Surrogate-model predictions

compound & functional & work of separation [J/m²] \\
\hline
MgAl$_2$C$_2$(10$\bar{1}$1)/CuAlS$_2$(101) junction & estimated r2SCAN+rVV10 & 0.97 \\
YOF(0001)/Cu$_2$MgSiSe$_4$(010) junction & estimated r2SCAN+rVV10 & 0.36 \\
F-43m ZnTe(111)A on R-3m La2GeI2(0001) & estimated r2SCAN+rVV10 & 0.22 \\
NdPt$_2$(110)/Tc(0001) junction & estimated r2SCAN+rVV10 & 3.58 \\